Estimates, from a fitted model

For each compound: ML-estimated average atomic volume [Å³]; ML-estimated formation enthalpy [eV/atom]; ML-estimated tensile modulus [GPa]
TiH5NOF4, 9.1 -1.9 38
Ca₂H₆V₄N₄F (space group C2), 10.0 -1.0 130
Tl2Au3, 21 -0.05 49
Sr₂Sb₂Te₃Se₂, 32 -1.0 48
Ba3Dy2Ga2MoO12, 14.8 -3.0 140
K₂MoTeC₂H₆O₁₃, 12.3 -1.5 32
BaSn₂Pd₂, 24 -0.80 64
KAl₂F₇ (space group P2₁/c), 12.3 -3.8 100